Machine-learning estimates (not first-principles results):

Within ML-r2SCAN, SrTiZnGa3O8 (Cmmm) is found to have a compression modulus of 147 GPa.

Within an ML model of the study of a defect (r2SCAN, against HSE06's band edges), interstitial hydrogen (H_{i}) in Ag3Ge5P6 (I-43m) (remark: further charges may be stable) is found to have a defect formation energy E_f (EF at midgap, most favorable chemical potentials) of 1.47 eV.

Within ML-r2SCAN with HSE06 band edges, YGe in contact with H-terminated diamond(111) (remark: this method failed a lab check) is found to have a ΦBn of 3.72 eV.

Within ML-r2SCAN, the Na2Li2Fe2O5 (131) surface (Cmcm) (from the bulk band edges) is found to have an ionisation energy of 4.60 eV.

Within ML-r2SCAN, Zr2As (P2/c) is found to have a compression modulus of 130 GPa.

TiMnIrGe (F-43m) (at T = 300 K) was studied in ML-r2SCAN, where its lattice contribution to thermal conductivity in the isotopically pure limit equals 14.3 W/m·K.

Within ML-HSE06, the LaYAs2O8 (110) surface (I-4m2) (from the bulk band edges) is found to have an ionisation energy of 8.62 eV.

Within ML-HSE06 with spin–orbit coupling, the InAs1−xPx (x = 0.25)–InAs1−xPx (x = 0.4375) heterointerface, (001) orientation, at the in-plane lattice constant of InAs0.4375P0.5625 (remark: this method failed a lab check) is found to have a valence band discontinuity ΔEv (positive if higher in InAs0.75P0.25) of 0.11 eV.